Estimates, from a fitted model

# ML-estimated static relative permittivity; ML-estimated band gap E_g [eV]
Sr3V2IrRuO12 | 12 1.15
P-1 Ga7InO12 | 11 4.48
BaAlSiO4(OH) | 9 6.84
VS2F | 11 1.10
Sr3YCoS6 | 13 1.58
Sr5Nb1.75Ta0.25Sb2O15 | 24 3.87
MgZnB2O5 | 7.6 5.66
C2/c CaTiSnO5 | 43 3.52
ZnTiSe3 | 31 0.64
Ca0.93Ba0.07HfSi2O7 | 9 7.02
YbCu4B3O10 | 9 2.55
RbGaC | 10 1.88
Fe2.771Pd0.1421Mn0.0609O4 | 21 1.65
Ba2La0.0338Ce0.0022InNbO6.05 | 30 3.66
Mg3Bi8LuGaS18 | 47 1.39
Pnma GdScSe3 | 22 1.31